Estimates from a network trained on simulations (not first-principles results).

amorphous silicon aluminum oxynitride (Si0.94Al0.06O1.177N0.529)
functional: ML-r2SCAN with HSE06's shift
remark: a learned potential made the glass; this method failed a lab check
predicted E_Tauc: 5.56 eV

amorphous silicon magnesium oxynitride (Si0.84Mg0.16O1.479N0.241)
functional: ML-r2SCAN with HSE06's shift
remark: a learned potential made the glass; this method failed a lab check
predicted E_Tauc: 6.03 eV

amorphous S38Ge37Te25
functional: ML-r2SCAN with HSE06's shift
remark: a learned potential made the glass; this method failed a lab check
predicted E_Tauc: 0.91 eV

amorphous silicon aluminum boron oxynitride (Si0.73Al0.19B0.08O1.65N0.143)
functional: ML-r2SCAN with HSE06's shift
remark: a learned potential made the glass; this method failed a lab check
predicted E_Tauc: 6.51 eV

Sn0.82As0.18 glass
functional: ML-r2SCAN with HSE06's shift
remark: a learned potential made the glass; this method failed a lab check
predicted E_Tauc: 0.32 eV

amorphous Sn77S17Ge6
functional: ML-r2SCAN with HSE06's shift
remark: a learned potential made the glass; this method failed a lab check
predicted E_Tauc: 0.27 eV

amorphous Si0.59Mg0.34B0.07O1.63
functional: ML-r2SCAN with HSE06's shift
remark: a learned potential made the glass; this method failed a lab check
predicted E_Tauc: 6.27 eV

amorphous hafnium aluminum oxynitride (Hf0.92Al0.08O1.499N0.307)
functional: ML-r2SCAN with HSE06's shift
remark: a learned potential made the glass; this method failed a lab check
predicted E_Tauc: 4.09 eV

amorphous boron titanium calcium silicon oxynitride (B0.61Ti0.18Ca0.13Si0.08O0.482N0.722)
functional: ML-r2SCAN with HSE06's shift
remark: a learned potential made the glass; this method failed a lab check
predicted E_Tauc: 3.39 eV

amorphous Na51Pb49 oxynitride with 26% N
functional: ML-r2SCAN with HSE06's shift
remark: a learned potential made the glass; this method failed a lab check
predicted E_Tauc: 2.36 eV

amorphous Y0.47Hf0.39Ge0.14O1.77
functional: ML-r2SCAN with HSE06's shift
remark: a learned potential made the glass; this method failed a lab check
predicted E_Tauc: 5.35 eV

amorphous Hf67Ta20Si13 oxide
functional: ML-r2SCAN with HSE06's shift
remark: a learned potential made the glass; this method failed a lab check
predicted E_Tauc: 5.07 eV